Estimates, from a fitted model

Columns: ML-estimated Debye temperature [K]; ML-estimated formation enthalpy [eV/atom]; ML-estimated bulk modulus [GPa]; ML-estimated thermal conductivity [W/(cm K)]; ML-estimated modulus of elasticity [GPa]
Dy0.3Tm0.7: 189, -0.09, 44, 0.096, 68
KNaFeGe4O10: 375, -1.96, 70, 0.0203, 72
KSiIO6 (P312, No. 149): 392, -1.59, 58, 0.0396, 80
Eu2Re3Si5: 300, -0.54, 140, 0.056, 190
ErAl2Os2: 293, -0.51, 160, 0.196, 180
Ti5Rh4: 372, -0.69, 190, 0.112, 190
NbPtP: 318, -0.84, 230, 0.057, 220
Yb2SmPd2: 152, -0.74, 59, 0.152, 50
Hf3IrGe3: 300, -0.84, 160, 0.0463, 200
Eu2Co1.5865Ni0.0835Cd: 187, -0.17, 40, 0.060, 53
K1.99As3In2Co0.01: 198, -0.48, 30, 0.0150, 39
BaV2As2: 290, -0.79, 64, 0.0286, 100
Ga5Cu: 310, -0.07, 71, 0.483, 100
Co2CsSb2: 200, -0.25, 38, 0.083, 57
Na2GeO2: 376, -1.66, 41, 0.0247, 60
La6OsO15: 364, -3.09, 120, 0.0234, 130